Task: estimate the ML-r2SCAN result for Cu₂ZnGeSe₂Te₂ (Fmm2).
Answer: Debye temperature from the first moment of the phonon density of states 265 K

Q: What does ML-r2SCAN give for WZnAs (P21/c)?
A: The interband contribution to ε_2 at 0.5 eV is 30.4.

Task: estimate the ML-r²SCAN+rVV10 shifted to the HSE06 gap result for C₇H₇ClN₂S (P-1).
Answer: Abbe's number 17.5

Task: estimate the ML-r²SCAN+rVV10 shifted to the HSE06 gap result for SrB₂S₆ (Cmc2₁).
Answer: static electronic birefringence 0.173